Properties predicted by machine learning (not first-principles results)

Formula, Space group, System, Theory, Remark, Result
amorphous Ge22Se78 (at.%), -, -, ML-r2SCAN+rVV10, a learned potential made the glass, elastic modulus 13 GPa
Si0.4375Ge0.4375Sn0.125/Si0.21875Ge0.6875Sn0.09375 heterostructure on a (001) Si0.75Ge0.25 substrate, -, -, ML-HSE06+SOC, this method failed a lab check, valence band offset of the first layer with respect to the second layer -0.2 eV
single-layer Sb2Te3 contacted by Cu3Au(111), -, -, ML-r2SCAN+rVV10, -, unrelaxed work of adhesion 1.0 J m-2
SiGeO, P4/nmm, (001) surface, ML-r2SCAN+rVV10, -, work function 4.9 eV